Estimates for ideal, clean interfaces

formula  theory  remark  interfacial work of separation [J/m2]
fcc Ag(100) grown on cubic Cu3TaSe4(100)  ML-r2SCAN+rVV10  this method failed a lab check: work of separation  1.01
cubic SiGe(110) grown on cubic ErAuSn(110)  ML-r2SCAN+rVV10  -  2.13
P63/mmc Zr3Al3C5(0001) on P-3m1 SnSe2(0001)  ML-r2SCAN+rVV10  this method failed a lab check: work of separation  1.8
cubic Ba2MgWO6(100) grown on mullite-type Bi2Al4O9(001)  ML-r2SCAN+rVV10  -  0.98
WC-type MoP(10-10) grown on orthorhombic Pb3O4(110)  ML-r2SCAN+rVV10  this method failed a lab check: work of separation  0.63
α-Ga(100) grown on hexagonal SrAgP(0001)  ML-r2SCAN+rVV10  this method failed a lab check: work of separation  1.09
hexagonal Ru7B3(0001) grown on orthorhombic YSi(010)  ML-r2SCAN+rVV10  -  3.37
Immm RbO(001) on F-43m GaN(110)  ML-r2SCAN+rVV10  -  0.39
rock-salt KI(100) grown on cubic MgSe(100)  ML-r2SCAN+rVV10  -  0.25
Sn-terminated Zr2SnC(0001)–Re(0001) interface  ML-r2SCAN+rVV10  this method has passed no lab check, and failed one on pairs that react  3.5
L12 NbRh3(111) grown on 1T-PdTe2(0001)  ML-r2SCAN+rVV10  -  2.41
cubic BeS(110) grown on monoclinic HfZrO4(001) [ferroelectric hafnia (100)]  ML-r2SCAN+rVV10  -  0.9